The (001) surface of Cs2AgVSe4 (Fddd) was studied in ML-r2SCAN meta-GGA, where its ionization energy equals 4.29 eV.

The (0 6 1) surface plane of TcMoGa (Cmcm, #63) was studied in ML-r2SCAN+rVV10, where its specific surface energy equals 2.64 J m⁻².

I4/m Ga2Te5(101) on R3m GeTe(11-20) was studied in ML-r2SCAN+rVV10 with HSE06 band edges, where its valence band offset ΔEv (positive if lower in the substrate) equals -0.72 eV.

Within ML-r2SCAN meta-GGA, YW/a-ZrO2 (remark: a learned potential made the glass; this method failed a lab check) is found to have an eWF of 3.55 eV.

Au and Tb on each other's sites in Ca2TbAu2As2 (R-3m) (charge: 0) was studied in ML-r2SCAN meta-GGA, where its swap energy ΔE_swap for two nearby atoms equals 2.61 eV.

InZnAsTe (R3m, #160) was studied in ML-DD-r2SCANH with spin-orbit coupling, where its predicted energy band gap equals 0.97 eV.

NbRuBa2O6 (P2/m, #10) was studied in ML-r2SCAN meta-GGA, where its predicted energy band gap equals 0.00 eV.

The (0 1 0) surface plane of Pt2Dy6O (P21/c, #14) was studied in ML-r2SCAN meta-GGA, where its E_vac − EF equals 2.83 eV.